ML-r²SCAN gives a neutral Se vacancy in TiSe [P-6m2] (Se-rich) a defect formation energy of 4.7 eV. ML-r2SCAN+rVV10 predicts that CsLuGeSe₃ [P2₁/m] has a hole effective mass m_h* of 0.9 m_0. ML-r²SCAN predicts that the MoRh₃/AlSb(001) interface has a specific interfacial energy of -0.1 J m⁻². ML-r²SCAN predicts that the (101) CaSr₂O₄ surface [I4₁/a] has a surface energy of 0.8 J m⁻².